Within ML-r²SCAN+rVV10, a neutral missing sulfur atom (v_S) in CsAlSn₄S₁₀ (#2) (S-rich chemical potentials) is found to have a defect formation energy of 1.6 eV.
PtCu2Zn8 (Immm) was studied in ML-r2SCAN, where its plasma frequency equals 6.7 eV.
A missing oxygen atom (v_O) in Ti₇Ge₃O₂₀ (#65) was studied in ML-r²SCAN with HSE06 band edges (remark: further charges may be stable), where its transition level above valence band (0/-1) equals 3.0 eV.
Within ML-r²SCAN with HSE06 band edges, Cl on S's site in IrPS (P213) (remark: further charges may be stable) is found to have a transition level above valence band (0/-1) of 2.5 eV.
a-Si₀.₃₃₇C₀.₆₆₃:H (14 at.% H, density 2.649 g/cm³) was studied in ML-r2SCAN (remark: a learned potential made the glass), where its static dielectric constant equals 12.
Within ML-r²SCAN+rVV10, a stack of two CaI₂O₄ monolayers (remark: this method failed a lab check) is found to have a work of separation of 0.45 J/m².
The Eu–Mo antisite pair in EuMoO₄F (#14) (charge: 0) was studied in ML-r2SCAN, where its energy to exchange two nearby atoms equals 5.0 eV.
crystalline MoC on amorphous ZrO2 with 2 O/nm² between them was studied in ML-r2SCAN (remark: a learned potential made the glass; this method failed a lab check), where its effective work function equals 4.1 eV.
Rh₂SnTe (#4) was studied in ML-r2SCAN, where its mean linear thermal expansion at 300 K equals 12 ppm/K.
Oxygen on the technetium site (O_Tc) in Gd₁₅Ta₂Tc₄O₃₆ (#13) (under the most favorable growth conditions for the defect) was studied in ML-r²SCAN with HSE06 band edges (remark: further charges may be stable), where its formation energy with Fermi level in mid gap equals 4.2 eV.
Within ML-r²SCAN+U, the Sr₃Ni₄Pd₆Se₃O₂₂ (110) surface (#5) (from the bulk band edges) is found to have an ionization energy of 5.0 eV.
Within ML-r²SCAN+rVV10, the CaZn (001) surface (#63) is found to have a surface energy of 0.8 J/m2.
The (100) surface of AlTiSbO6 (P42nm) was studied in ML-r2SCAN, where its ionization energy equals 8.1 eV.
Within ML-r2SCAN, BiIn3O6 (Ia-3) is found to have a mean electron mass of 0.7 m_e.
MgTiZn6 (P4/mmm) was studied in ML-r2SCAN, where its phonon-limited resistivity at 300 K equals 17 μΩ cm.
a-Al₂₂.₄Ba₉.₅B₇.₅Si₂.₁O₅₈.₅ was studied in ML-r²SCAN+rVV10 (remark: a learned potential made the glass), where its Young's modulus equals 66 GPa.